Machine-learning estimates for known or invented materials (not simulated directly).

Compound & Space group & Functional & Electronic density of states at the Fermi level N(E$_{F}$) [per eV per atom] \\
\hline
Co2Ti5 & Cccm & ML-r2SCAN & 0.8 \\